tetragonal Zr$_2$Pd$_9$Zn in P4/mmm
functional: ML-r2SCAN
transverse wave speed c$_T$: 2.52 km/s

tetragonal ZrPd$_9$Sn$_2$ in P4/mmm
functional: ML-r2SCAN
transverse wave speed c$_T$: 2.48 km/s

Zr3Zn3In2AgPd11Au in Amm2
functional: ML-r2SCAN
transverse wave speed c$_T$: 2.17 km/s

tetragonal Ba$_7$SrBi$_3$O$_{13}$ in P4/mmm
functional: ML-r2SCAN
transverse wave speed c$_T$: 2.37 km/s

Ti2Pd3Cu in P4mm
functional: ML-r2SCAN
transverse wave speed c$_T$: 2.52 km/s

Ti2Nb3V3B12 in Cmmm
functional: ML-r2SCAN
transverse wave speed c$_T$: 6.35 km/s

Bi2RhPt3P4 in P-4m2
functional: ML-r2SCAN
transverse wave speed c$_T$: 1.98 km/s

Cu4Al5 in P-1
functional: ML-r2SCAN
transverse wave speed c$_T$: 3.29 km/s

rhombohedral Ga$_6$Si$_2$GeMo$_9$Ir$_4$ in R$\bar{3}$m
functional: ML-r2SCAN
transverse wave speed c$_T$: 3.08 km/s

Zr5Ti4PbS12 in C2/m
functional: ML-r2SCAN
transverse wave speed c$_T$: 3.00 km/s

tetragonal BaIrZnGa$_2$ in P4/mmm
functional: ML-r2SCAN
transverse wave speed c$_T$: 2.28 km/s

Cd2LaAgSe4 in P2/m
functional: ML-r2SCAN+rVV10
transverse wave speed c$_T$: 1.79 km/s